# Predictions of a model fitted to DFT for real and hypothetical materials

We ran ML-DFT (r2SCAN) on Y3Ni4Ga7 [Immm] and found that its bulk modulus is 109 GPa.
When Ru (0001) on top of K2NiF4-structured Sr<sub>2</sub>TiO<sub>4</sub> (001) is calculated with ML-r2SCAN+rVV10 (remark: this method failed a lab check), the work of separation is 1.0 J/m².